Crystal & Functional & Remark & Result \\
\hline
amorphous As22Sb16Te42Se20 & ML-r²SCAN+D3 & a learned potential made the glass & estimated bandgap without tail states 1.11 eV \\
a-SiScON (24.1 at.% Si, 15.4 at.% Sc, 39.4 at.% O and 21.2 at.% N) & ML-r²SCAN & a learned potential made the glass & estimated E_g (with band tails) 3.14 eV \\